Ag1 Bi1 S2 (space group Pnma), Ag_Bi + Bi_Ag antisite pair, charge: 0 | ML-r²SCAN+rVV10 | energy to exchange two nearby atoms 1.10 eV
As3 Co2 Cu12 La6 P10 (space group P2₁/m), Cu_P + P_Cu antisite pair, charge: 0 | ML-r²SCAN | energy to exchange two nearby atoms 1.71 eV
Gd1 O4 V1 (space group C2/c), Gd/V site exchange, charge: 0 | ML-r²SCAN | energy to exchange two nearby atoms 4.71 eV
RbTlCaBr6 (space group P-31c), Rb and Ca on each other's sites, charge: 0 | ML-r²SCAN+rVV10 | energy to exchange two nearby atoms 1.25 eV
Mo3 Si4 Sm2 (space group P2₁/c), Mo_Sm + Sm_Mo antisite pair, charge: 0 | ML-r²SCAN | energy to exchange two nearby atoms 2.94 eV
Cd1 Te1 (space group P3₂21), Cd_Te + Te_Cd antisite pair, charge: 0 | ML-r²SCAN+rVV10 | energy to exchange two nearby atoms 3.10 eV
Ca5V2Bi4O16 (space group P21), Bi and Ca on each other's sites, charge: 0 | ML-r²SCAN | energy to exchange two nearby atoms 0.69 eV
Al1 Hf1 Pd2 (space group Fm-3m), Al_Pd + Pd_Al antisite pair, charge: 0 | ML-r²SCAN | energy to exchange two nearby atoms 1.28 eV
La4N2Se3 (space group C2/m), N and Se on each other's sites, charge: 0 | ML-r²SCAN | energy to exchange two nearby atoms 1.99 eV
Al1 Ba2 Cu2 (space group C2/c), Al_Cu + Cu_Al antisite pair, charge: 0 | ML-r²SCAN | energy to exchange two nearby atoms 0.51 eV
ordered ZrGe₀.₅Si₀.₅ (space group P2₁/m), Ge_Si + Si_Ge antisite pair, charge: 0 | ML-r²SCAN | energy to exchange two nearby atoms 0.17 eV
Cs1 Ga1 Se3 (space group P2₁/c), Cs_Ga + Ga_Cs antisite pair, charge: 0 | ML-r²SCAN | energy to exchange two nearby atoms 2.99 eV
Lu1 Mo1 Si1 (space group P4/nmm), Mo_Lu + Lu_Mo antisite pair, charge: 0 | ML-r²SCAN | energy to exchange two nearby atoms 2.90 eV
Au1 Ta1 Ti2 (space group P4/mmm), Ti_Au + Au_Ti antisite pair, charge: 0 | ML-r²SCAN | energy to exchange two nearby atoms 1.00 eV
Mo1 Ni7 (space group P-6m2), Ni_Mo + Mo_Ni antisite pair, charge: 0 | ML-r²SCAN | energy to exchange two nearby atoms 0.13 eV
CsAlPo2 (space group I-42d), Cs and Al on each other's sites, charge: 0 | ML-r²SCAN+rVV10 | energy to exchange two nearby atoms 3.27 eV